Estimated by a model fitted to DFT

ZnGeN₂ (100) covered by Er (0001) | estimated r2SCAN+rVV10 (remark: this method failed a lab check: work of separation) | ideal work of separation: 3.4 J m-2